Output of a DFT surrogate for materials that may not exist:

Ti3La on an amorphous ZrO2 substrate, with 7 O/nm² at the interface by ML-r2SCAN meta-GGA (remark: a learned potential made the glass; this method failed a lab check) -> effective work function 3.51 eV
Ni3Co on an amorphous HfO2 substrate, with 7 O/nm² at the interface by ML-r2SCAN meta-GGA (remark: a learned potential made the glass; this method failed a lab check) -> effective work function 5.52 eV
crystalline Al on amorphous ZrO2 with 4.5 O/nm² between them by ML-r2SCAN meta-GGA (remark: a learned potential made the glass; this method failed a lab check) -> effective work function 3.53 eV
CoSc on an amorphous Al2O3 substrate, with 7 O/nm² at the interface by ML-r2SCAN meta-GGA (remark: a learned potential made the glass; this method failed a lab check) -> effective work function 3.57 eV
Tl3Nb on an amorphous Al2O3 substrate by ML-r2SCAN meta-GGA (remark: a learned potential made the glass; this method failed a lab check) -> effective work function 3.85 eV
MgSc on an amorphous SiO2 substrate by ML-r2SCAN meta-GGA (remark: a learned potential made the glass; this method failed a lab check) -> effective work function 3.34 eV
Ir3Be on an amorphous HfO2 substrate, with 4.5 O/nm² at the interface by ML-r2SCAN meta-GGA (remark: a learned potential made the glass; this method failed a lab check) -> effective work function 4.97 eV
crystalline Mo3NbN4 on an amorphous HfO2 substrate by ML-r2SCAN meta-GGA (remark: a learned potential made the glass; this method failed a lab check) -> effective work function 3.87 eV